Estimated by a model fitted to DFT

Compound; Theory; Work of separation W_sep [J/m²]
monoclinic Co2Al9(001) on a body-centered cubic Li(110) substrate; ML-r2SCAN+rVV10; 1.89
R-3m MoB2(01-12) on Pmn21 WTe2(001); ML-r2SCAN+rVV10; 1.23